Estimates, from a fitted model

For each compound: ML-estimated bulk modulus [GPa]; ML-estimated room-temperature thermal conductivity [W/mK]; ML-estimated enthalpy of formation from the elements [eV/atom]; ML-estimated Young's modulus [GPa]; ML-estimated melting point T_m [K]
In2CoSe4 = 36.7 2.17 -0.56 45.2 1234
chromium diarsenide = 121 6.4 -0.22 195 1324
ErAsO4 = 144 9.2 -2.72 160 1948
ZrB1.99N0.01 = 241 123 -1.07 521 3523
Cr2Ga0.25Al0.75C = 159 9.5 -0.18 245 1651
Sc0.92V0.08N0.83O0.15 = 196 8.3 -2.27 313 2574
PdMgO2 (palladium magnesium oxide) = 152 25.0 -1.82 202 1890
Ti0.52W0.48C (titanium tungsten carbide) = 327 34.9 -0.62 521 3133
Co3O (cobalt oxide) = 174 13.6 -0.46 166 1434
Ti4Sb2O (space group Fd-3m, cubic) = 127 2.27 -1.26 131 1859
Zr2TaGaSi2 (zirconium tantalum gallium silicide) = 148 15.8 -0.84 246 2227
Co0.91Fe0.09O = 177 6.3 -1.31 170 1727
Mg0.39Fe0.61O (space group Fm-3m) = 154 6.5 -2.10 181 1874
magnesium monohydride = 43.4 71 -0.12 65 869
Mg3SnO5 (magnesium tin oxide) = 148 8.1 -2.71 225 2236
K2MnC2O6 = 58 2.26 -1.95 66 1059